Surrogate-model predictions

compound & theory & remark & result \\
\hline
yttrium fluoride (010) (β-YF3 type) covered by chromium(110) & surrogate r²SCAN+rVV10 & this method failed a lab check: a work of adhesion's change between two substrates & separation work 0.8 J/m^2 \\
gold(111)/Nb$_3$Se$_4$(10-10) interface & surrogate r²SCAN+rVV10 & - & ideal work of separation (W$_{sep}$) 1.5 J/m^2 \\
P4/nmm ZrS(001) on Pbcn BiVO4(010) & surrogate r²SCAN+rVV10 & this method failed a lab check: work of separation & ideal work of separation (W$_{sep}$) 1.4 J/m^2 \\
nickel ditelluride (0001)/magnesium telluride (10-10) interface & surrogate r²SCAN+rVV10 & this method failed a lab check: work of separation & ideal work of separation (W$_{sep}$) 0.3 J/m^2 \\
lanthanum tristannide (100)/RuGe(110) interface & surrogate r²SCAN+rVV10 & this method failed a lab check: work of separation & ideal work of separation (W$_{sep}$) 2.1 J/m^2 \\
nickel diantimonide (110)/germanium(100) interface & surrogate r²SCAN+rVV10 & this method failed a lab check: work of separation & ideal work of separation (W$_{sep}$) 2.5 J/m^2 \\
indium(101)/gallium(111) interface & surrogate r²SCAN+rVV10 & - & ideal work of separation (W$_{sep}$) 1.2 J/m^2 \\
FeNi$_3$(111)/dihafnium sulfide (10-10) interface & surrogate r²SCAN+rVV10 & - & ideal work of separation (W$_{sep}$) 3.2 J/m^2 \\
vanadium monoboride (010)/CoSn(10-10) interface & surrogate r²SCAN+rVV10 & - & ideal work of separation (W$_{sep}$) 3.8 J/m^2 \\
CuAu(110)/Nb$_4$O$_5$(101) interface & surrogate r²SCAN+rVV10 & - & ideal work of separation (W$_{sep}$) 2.2 J/m^2 \\
chromium aluminum carbide (10-10)/chromium(110) interface & surrogate r²SCAN+rVV10 & - & ideal work of separation (W$_{sep}$) 4.1 J/m^2 \\
rhodium silicide (110)/Pt$_2$Ge(10-10) interface & surrogate r²SCAN+rVV10 & - & ideal work of separation (W$_{sep}$) 3.1 J/m^2 \\
InGaO$_3$(10-12)/magnesium antimonate (001) interface & surrogate r²SCAN+rVV10 & - & ideal work of separation (W$_{sep}$) 1.9 J/m^2 \\
CZTSe(100)/ceria(110) interface & surrogate r²SCAN+rVV10 & - & ideal work of separation (W$_{sep}$) 0.3 J/m^2 \\
bismuth oxyselenide (112)/krypton difluoride (112) interface & surrogate r²SCAN+rVV10 & - & ideal work of separation (W$_{sep}$) 1.6 J/m^2 \\
tantalum nitride (10-10) [P-6m2]/palladium diantimonide (100) interface & surrogate r²SCAN+rVV10 & - & ideal work of separation (W$_{sep}$) 0.8 J/m^2 \\
tin(100)/zinc oxide (0001)B interface & surrogate r²SCAN+rVV10 & this method failed a lab check: work of separation & ideal work of separation (W$_{sep}$) 1.5 J/m^2 \\
cobalt monosilicide (110)/RbHoSe$_2$(10-14) interface & surrogate r²SCAN+rVV10 & this method failed a lab check: work of separation & ideal work of separation (W$_{sep}$) 0.8 J/m^2 \\
Mn$_3$Ga(001)/cobalt monosilicide (100) interface & surrogate r²SCAN+rVV10 & - & ideal work of separation (W$_{sep}$) 3.5 J/m^2 \\
Nb$_5$Te$_4$(110)/ZrRu(110) interface & surrogate r²SCAN+rVV10 & - & ideal work of separation (W$_{sep}$) 1.9 J/m^2 \\
In(101) on ZnAl2O4(001) (spinel structure) & surrogate r²SCAN+rVV10 & this method failed a lab check: a work of adhesion's change between two substrates & separation work 0.5 J/m^2 \\
Pm-3n W(110) on R-3 Ba2BiSbO6(11-20) & surrogate r²SCAN+rVV10 & this method failed a lab check: work of separation & ideal work of separation (W$_{sep}$) 2.5 J/m^2 \\
tantalum nitride (10-10) [P-6m2]/barium metaplumbate (121) interface & surrogate r²SCAN+rVV10 & this method failed a lab check: work of separation & ideal work of separation (W$_{sep}$) 2.2 J/m^2 \\
tantalum nitride (10-11) [P-6m2]/silicon(111) interface & surrogate r²SCAN+rVV10 & this method failed a lab check: work of separation & ideal work of separation (W$_{sep}$) 3.3 J/m^2 \\
barium orthostannate (001)/potassium hexachloroplatinate (100) interface & surrogate r²SCAN+rVV10 & - & ideal work of separation (W$_{sep}$) 0.3 J/m^2 \\
P6/mmm LaCu2(10-11) on Cmcm TaB(001) & surrogate r²SCAN+rVV10 & - & ideal work of separation (W$_{sep}$) 3.1 J/m^2 \\
I4/mmm Ca2ZnN2(001) on Pm-3m ScF3(100) & surrogate r²SCAN+rVV10 & - & ideal work of separation (W$_{sep}$) 0.4 J/m^2 \\
Pm-3m NdHg(111) on R-3 La4Ti3O12(01-12) & surrogate r²SCAN+rVV10 & this method failed a lab check: work of separation & ideal work of separation (W$_{sep}$) 1.8 J/m^2 \\
HfSiS(001)/magnesium ditelluride (100) interface & surrogate r²SCAN+rVV10 & this method failed a lab check: work of separation & ideal work of separation (W$_{sep}$) 0.3 J/m^2 \\
yttrium orthoaluminate (001)/aluminum nitride (11-20) interface & surrogate r²SCAN+rVV10 & - & ideal work of separation (W$_{sep}$) 2.4 J/m^2 \\
SRO(010)/scandium diboride (11-20) interface & surrogate r²SCAN+rVV10 & - & ideal work of separation (W$_{sep}$) 3.4 J/m^2 \\
P-4m2 AlInP2(001) [zincblende (100)] on Fm-3m K2Te(110) & surrogate r²SCAN+rVV10 & - & ideal work of separation (W$_{sep}$) 0.8 J/m^2 \\